Estimated by a model fitted to DFT

Task: estimate the ML-estimated r2SCAN+rVV10 result for Dy(0001)/ZrN(100).
Answer: work of separation 2.28 J/m²

Q: What does ML-estimated r2SCAN+rVV10 give for the TiN(001)/HfGeO4(001) interface (remark: this method failed a lab check: a work of adhesion's change between two substrates)?
A: The work of separation is 1.31 J/m².

Q: What does ML-estimated r2SCAN+rVV10 give for LaSeF(0001)/Cs2TeCl6(111)?
A: The work of separation is 0.31 J/m².

Task: estimate the ML-estimated r2SCAN+rVV10 result for NaF(100)/SnO2(101).
Answer: work of separation 0.62 J/m²

Task: estimate the ML-estimated r2SCAN+rVV10 result for Zr3Te(100)/BaMoO3(100).
Answer: work of separation 3.04 J/m²

Task: estimate the ML-estimated r2SCAN+rVV10 result for R32 Ni3Se2(10-11) on F-43m VFeSb(100) (remark: this method failed a lab check: work of separation).
Answer: work of separation 2.35 J/m²

Task: estimate the ML-estimated r2SCAN+rVV10 result for NdZn(110)/Ba2NF(01-12) (remark: this method failed a lab check: work of separation).
Answer: work of separation 0.56 J/m²

Task: estimate the ML-estimated r2SCAN+rVV10 result for Pt2Si(112)/ScB2(11-20).
Answer: work of separation 3.72 J/m²